Tl₃FeCl₆ (P4/nnc, #126) by ML-hybrid DFT (HSE06) => high-frequency dielectric constant 4.08